Predictions of a model fitted to DFT (not first-principles results).

Q: What does ML-r2SCAN+rVV10 give for monoclinic ordered CoAsTe0.5Se0.5 (P21, #4)?
A: The E_form is -0.3 eV/atom.

Q: What does ML-r²SCAN give for a neutral Ti vacancy in Ba2Ti5O9 (P4/mmm) (Ti-rich)?
A: The formation enthalpy is 2.0 eV.

Task: estimate the ML-r²SCAN result for orthorhombic Ti3ThLa2BaO12 (Cmcm, #63).
Answer: hole effective mass mp* 2.9 m_0

Q: What does ML-r²SCAN give for monoclinic CoSc2Sr2Ge6P2N10 (C2/m, #12)?
A: The electron effective mass m* is 3 m_0.

Q: What does ML-r2SCAN+rVV10 give for P-4m2 AlInP2(112) [zincblende (110)] on P4/mmm TaRu(101) (remark: this method failed a lab check)?
A: The interface separation energy is 2.7 J m-2.

Q: What does ML-r²SCAN give for orthorhombic CrBa3N4 (Pnma, #62)?
A: The B0 is 66 GPa.

Q: What does ML-r²SCAN give for melt-quenched amorphous Co0.57B0.35Ta0.08 (remark: a learned potential made the glass)?
A: The gravimetric density is 9.2 g/cc.

Task: estimate the ML-HSE06 result for a zirconium dopant on an indium site in monoclinic InTm2Na3Se6 (C2/m, #12) (remark: further charges may be stable; 4f levels left out).
Answer: trap level Et − Ev (-/0) 2.1 eV

Q: What does ML-r²SCAN give for NaLiHfO3 (R-3c)?
A: The hole effective mass mp* is 2.1 m_0.

Q: What does ML-r2SCAN+U give for rhombohedral Y3CaO2N2 (R-3m, #166)?
A: The estimated bandgap energy is 0.0 eV.

Q: What does ML-r2SCAN+rVV10 give for hexagonal CaAgP(10-10) with an orthorhombic BaTiO3(100) overlayer (remark: this method failed a lab check)?
A: The interface separation energy is 1.6 J m-2.

Q: What does ML-HSE06 give for Cu4B4TeSe7 (P2)?
A: The total (electronic + ionic) dielectric constant is 9.

Task: estimate the ML-r²SCAN result for tetragonal ZnBeAu2 (P4/mmm, #123).
Answer: electron-phonon resistivity at 300 K 9 μΩ cm

Q: What does ML-r2SCAN+rVV10 give for glassy Hf0.5Ge0.28Se0.22 (remark: a learned potential made the glass)?
A: The gravimetric density is 10.4 g/cc.

Task: estimate the ML-r²SCAN result for orthorhombic In2MgCu2S5 (C2221, #20).
Answer: electronic contribution to the dielectric constant 7.2

Task: estimate the ML-r2SCAN+rVV10 result for orthorhombic SnLa2O5 (Pccn, #56).
Answer: electron effective mass m* 0.5 m_0

Q: What does ML-r²SCAN give for tetragonal GaMn2Li(110) (I4/mmm, #139)?
A: The work function is 3.5 eV.

Task: estimate the ML-r2SCAN+U result for Zn4CoO6 (R-3c) (remark: without LO-TO splitting).
Answer: highest Γ-point phonon frequency 632 cm⁻¹

Task: estimate the ML-r2SCAN+rVV10 with HSE06 band edges result for cubic CsCl(110)/cuprite Cu2O(110).
Answer: VBO (CsCl relative to Cu2O) -3.0 eV

Q: What does ML-r2SCAN+rVV10 give for trigonal ScSiS (P3m1, #156) (remark: without LO-TO splitting)?
A: The highest Γ-point phonon frequency is 423 cm⁻¹.

Q: What does ML-r²SCAN give for hexagonal Nb2Be3La2Si4Ge (P6/mmm, #191)?
A: The electron-phonon resistivity at 300 K is 31 μΩ cm.

Q: What does ML-r²SCAN give for Lu6Mo2NiFe9 (P4/mmm)?
A: The estimated bandgap energy is 0.0 eV.

Task: estimate the ML-r²SCAN result for monoclinic Bi2O3(10-1) (P21/c, #14) (from the bulk band edges).
Answer: IP 5.0 eV

Task: estimate the ML-r2SCAN+rVV10 result for amorphous Si52Fe34P14 oxide (remark: a learned potential made the glass).
Answer: gravimetric density 2.9 g/cc

Task: estimate the ML model of a learned potential result for glassy Si0.84Sr0.1Al0.06O1.87.
Answer: specific mass 2.4 g/cc

Task: estimate the ML-r2SCAN+rVV10 result for the ML PdSe2/PtTe interface.
Answer: work per unit area to rigidly separate the interface 0.3 J m-2

Task: estimate the ML-r²SCAN result for orthorhombic CuMnB(210) (Pnma, #62).
Answer: work function 4.8 eV

Task: estimate the ML-HSE06 result for Ba2La2Se5 (Pnma).
Answer: electronic contribution to the dielectric constant 5.9

Task: estimate the ML-r2SCAN+rVV10 result for P6222 NbSi2(10-10) on I41/amd Mo2N(001), fit 2 (remark: this method failed a lab check).
Answer: interface separation energy 3.5 J m-2

Task: estimate the ML-r²SCAN result for rhombohedral NiIr8 (R-3, #148).
Answer: B0 354 GPa

Task: estimate the ML-r2SCAN+rVV10 result for the ML Bi2Te3/Tl(0001) interface.
Answer: work per unit area to rigidly separate the interface 0.5 J m-2

Q: What does ML-r²SCAN give for Na in Au at 600 K?
A: The free energy change per solute atom on segregation from the bulk to grain boundaries is -0.2 eV.